Output of a DFT surrogate for known or invented materials (not calculations):

[ML-r²SCAN] Fr3GaH in Pm-3m: modulus of rigidity = 5.0 GPa
[ML-r²SCAN] Ir2Mo2B in No. 194: modulus of rigidity = 134 GPa
[ML-r²SCAN] Al8AuZr2 in No. 123: modulus of rigidity = 57 GPa
[ML-r²SCAN] Ru5Ta4Mg in No. 123: modulus of rigidity = 92 GPa
[ML-HSE06] InSi3N5 in P212121: modulus of rigidity = 105 GPa
[ML-r²SCAN] NbTiGe2Sb2 in No. 99: modulus of rigidity = 87 GPa
[ML-r²SCAN] Ba5Si in No. 51: modulus of rigidity = 6.9 GPa
[ML-r²SCAN] AgCu3Au3 in No. 187: modulus of rigidity = 31.9 GPa
[ML-r2SCAN+D4] Pb2S in No. 59: modulus of rigidity = 13.0 GPa
[ML-r²SCAN] CdAs2P6Ru3 in No. 1: modulus of rigidity = 100 GPa
[ML-r2SCAN+rVV10] ZnO4P2H4Br2 in No. 12: modulus of rigidity = 8.4 GPa
[ML-PBEsol] AgAl2ZrHfAs in No. 123: modulus of rigidity = 60 GPa